ML estimates for known or invented materials:

Calculations on Al4GeO8 in C2/m with ML-r2SCAN yield an integrated IR intensity (strongest peak) of 1791 km/mol.
With ML-r2SCAN, we obtain for Pt2DyGa in Fm-3m a universal anisotropy index (5G_V/G_R + K_V/K_R − 6) of 5.
With ML-HSE06, we obtain for the (11-1) surface of Ga2Ge2O7 in C2/c (from the bulk band edges) an electron affinity (EA) of 4.7 eV.
With ML-r2SCAN, we obtain for Ca3Er2B12Os3Au2 in Pmma a cohesive energy (E_coh) of 6.1 eV atom⁻¹.
Calculations on a vacancy on the oxygen sublattice in Sc2O3 in Ia-3 with ML-r²SCAN with HSE06 band edges (remark: further charges may be stable) yield a (0/-1) thermodynamic transition level below the conduction band edge of 0.4 eV.
Calculations on GeNbSbO6 in P-1 with ML-HSE06 yield a double refraction of 0.13.
With ML-r²SCAN+rVV10 shifted to the HSE06 gap, we obtain for Rb2NbAtI5 in Fmm2 a photovoltaic efficiency limit of a 0.5 μm film from direct optical transitions of 21 %.
With ML-r²SCAN shifted to the HSE06 gap, we obtain for Tb2Pt2O7 in Fd-3m a direct-transition absorption coefficient α(589 nm) of 0 per μm.
Calculations on Sb3AsSe6 in Pmc21 with ML-r²SCAN+rVV10 yield a universal anisotropy index (5G_V/G_R + K_V/K_R − 6) of 2.5.
Calculations on Ba4Pd3Sn in Pmma with ML-r2SCAN yield an imaginary part of the interband dielectric function at 1.5 eV of 15.
With ML-r²SCAN + SOC, we obtain for LuOF in R-3m a linear spin-splitting coefficient for holes of 0.000 eV Å.
Calculations on Zn4Co2BIr2O in I-4 with ML-r2SCAN yield a R at the reflectance dip of 46 %.